These calculated values have been blurred a little, so none is exact

Within approximate HSE06 hybrid DFT, the N_{i}–N_{i} center in monoclinic hafnium oxide in P21/c (remark: N_i can rearrange into a lower defect) is found to have an E_b ((N_{i}–N_{i})^{2-} formed from N_{i}^{1-} + N_{i}^{1-}, positive = bound) of 1.54 eV.
Within approximate HSE06 hybrid DFT, the P_{Si}–P_{Si} center in 4H-silicon carbide in P63mc is found to have an E_b ((P_{Si}–P_{Si})^{2+} formed from P_{Si}^{1+} + P_{Si}^{1+}, positive = bound) of -0.47 eV.
Within approximate HSE06 hybrid DFT, the Y_{Zr}–Y_{Zr} center in HZO in Pc (chemically ordered alloy) is found to have an E_b (neutral defects, positive = bound) of 1.29 eV.
The N_{S}–Cl_{S} center in 2H-molybdenum disulfide was studied in approximate HSE06 hybrid DFT, where its E_b ((Cl_{S}–N_{S})^{1-} formed from Cl_{S}^{0} + N_{S}^{1-}, positive = bound) equals 0.37 eV.
The v_{Ga}–Zn_{Ga} center in wurtzite gallium nitride in P63mc was studied in approximate HSE06 hybrid DFT (remark: Zn_Ga–v_Ga can rearrange into a lower defect), where its (2−/3−) charge transition level above the VBM equals 2.31 eV.
Mg on Al's site next to N on O's site in α-Al2O3 in R-3c was studied in approximate HSE06 hybrid DFT (remark: Mg_Al–N_O(-2) is lower with its parts further apart), where its E_b ((Mg_{Al}–N_{O})^{2-} formed from Mg_{Al}^{1-} + N_{O}^{1-}, positive = bound) equals -1.02 eV.
Within approximate HSE06 hybrid DFT, the v_{Si}–Ge_{Si} center in c-silicon is found to have an E_b ((Ge_{Si}–v_{Si})^{1-} formed from Ge_{Si}^{0} + v_{Si}^{1-}, positive = bound) of -0.09 eV.
Tantalum interstitial migration in zinc-blende gallium phosphide (charge state +2, unpaired electrons: 3) was studied in approximate r2SCAN meta-GGA (remark: If the spin changes on the way, to 1 unpaired electrons, the barrier in r2SCAN could be as low as 1.89 eV; If the spin changes on the way, to 1 unpaired electrons, the barrier in HSE06 could be as low as 2.06 eV), where its migration barrier in all three dimensions equals 2.2 eV.